AuAs4 (space group C2/m, no. 12) was studied in ML-r²SCAN, where its elastic stiffness constant C66 equals 19.2 GPa.
LaAgZrSe4 (space group Imma, no. 74) was studied in ML-r²SCAN, where its elastic stiffness constant C66 equals 11.7 GPa.
Within ML-r²SCAN, MgAlNi (space group P4/nmm, no. 129) is found to have an elastic stiffness constant C66 of 54.3 GPa.
Within ML-r²SCAN, CaZnAuCo5 (space group Imm2, no. 44) is found to have an elastic stiffness constant C66 of 54.8 GPa.
Ba5TaN4F2 (space group Amm2, no. 38) was studied in ML-r²SCAN, where its elastic stiffness constant C66 equals 23.4 GPa.
Pd5CuTe (space group P4/mmm, no. 123) was studied in ML-r²SCAN, where its elastic stiffness constant C66 equals 57.1 GPa.
Y4N2SeS2 (space group C2/m) was studied in ML-r²SCAN, where its elastic stiffness constant C66 equals 48.7 GPa.
Within ML-r²SCAN, BaLaNi2Ge4 (space group Amm2) is found to have an elastic stiffness constant C66 of 49.1 GPa.
Within ML-r²SCAN, La7Ti2Ga8Ni2Pt14 (space group Pmmm, no. 47) is found to have an elastic stiffness constant C66 of 48.9 GPa.
Rh3Co4 (space group Immm, no. 71) was studied in ML-r²SCAN, where its elastic stiffness constant C66 equals 138.9 GPa.
MgAg2Ga (space group P1, no. 1) was studied in ML-r²SCAN, where its elastic stiffness constant C66 equals 31.4 GPa.
ZrNi2Pt (space group P4/mmm, no. 123) was studied in ML-r²SCAN, where its elastic stiffness constant C66 equals 109.3 GPa.